Estimated by a model fitted to DFT

Within estimated HSE06, the nearest-neighbour configuration of a single Zn atom replacing Hf and the As-on-O substitution in HfZrO4 in Pc (an ordered alloy) is found to have a binding energy (attraction positive) for As_O(+1) + Zn_Hf(-2) → As_O–Zn_Hf(-1) of 1.54 eV.
Within ML-estimated HSE06, a nearest-neighbor pair of gallium on the carbon site and beryllium on the silicon site in 4H-SiC is found to have an energy gain upon Be_Si(0) + Ga_C(+2) → Be_Si–Ga_C(+2) of 2.95 eV.
A nearest-neighbor pair of a Ti atom occupying a Ge site and a Sb_Ge substitution in rutile GeO2 was studied in ML-predicted HSE06, where its charge-conserving binding energy for Sb_Ge(+1) + Ti_Ge(0) → Sb_Ge–Ti_Ge(+1) equals 0.05 eV.
Within estimated HSE06, Cl on the N sublattice and the Be_B substitutional defect on neighbouring sites in bulk hexagonal BN is found to have a binding energy (positive if they attract) (Be_B(-1) + Cl_N(+2) → Be_B–Cl_N(+1)) of 3.29 eV.